These calculated values have been blurred a little, so none is exact.

The approximate DFT-HSE06 data give the segregation energy from bulk In0.5Al0.5P for the In0.5Al0.5P/In0.5Ga0.5P(001) heterojunction with an interfacial Bi_P defect (1.55×10¹⁴ per cm²) as about -0.23 eV.
According to approximate DFT-r2SCAN, the segregation energy from bulk In0.5Ga0.5P for F as an interstitial at the interface of In0.5Al0.5P on In0.5Ga0.5P(001) (1.55×10¹⁴ per cm²) equals -0.72 eV.
For reference, the approximate DFT-r2SCAN segregation energy from bulk GaAs for Cd in place of Ga or In at the interface of In0.5Ga0.5P on GaAs(001) (1.56×10¹⁴ per cm²) is about -0.16 eV.
If approximate DFT-r2SCAN is used for Na in an interfacial interstitial site of the Si-on-Si0.75Ge0.25(001) heterostructure (0.83×10¹⁴ per cm²) (remark: the alloy is an ordered stand-in), the resulting segregation energy from bulk Si0.75Ge0.25 is 0.0 eV.
Using approximate DFT-r2SCAN, we find that the segregation energy from bulk Si0.5Ge0.5 for Si0.5Ge0.5 on (111) Si with Sn substitution for either Ge or Si at the interface (1.95×10¹⁴ per cm²) (remark: the alloy is an ordered stand-in) is -0.07 eV.
The segregation energy from bulk AlN that approximate DFT-r2SCAN assigns to In substituting for Al or Ga at the AlN/GaN(0001) interface (2.85×10¹⁴ per cm²) is 0.0 eV.
Entry for Be substituting for Al or Ga at the AlAs/GaAs(001) interface (1.56×10¹⁴ per cm²): approximate DFT-r2SCAN segregation energy from bulk GaAs = about 0.03 eV.
The approximate DFT-r2SCAN data give the segregation energy relative to bulk germanium for an interfacial B_Ge or B_Si defect in the Ge/Si(001) heterostructure (0.84×10¹⁴ per cm²) as 0.13 eV.
Going by approximate DFT-r2SCAN, the segregation energy from bulk In0.5Al0.5P for the In0.5Al0.5P/In0.5Ga0.5P(001) heterojunction with an interfacial As_P defect (0.78×10¹⁴ per cm²) should be about -0.01 eV.
[approximate DFT-r2SCAN] The segregation energy from bulk GaN for Be substituting for Al or Ga at the Al0.25Ga0.75N/GaN(0001) interface (2.85×10¹⁴ per cm²) is about 0.05 eV.
Property: segregation energy from bulk In0.5Ga0.5As; system: Sn replacing Al, Ga or In at the interface of In0.5Al0.5As grown on (001) In0.5Ga0.5As (0.72×10¹⁴ per cm²); approximate DFT-r2SCAN value: about 0.04 eV.
At the approximate DFT-r2SCAN level, the segregation energy from bulk GaAs for Ge substituting for Ga or In at the In0.5Ga0.5P/GaAs(001) interface (0.78×10¹⁴ per cm²) is -0.05 eV.
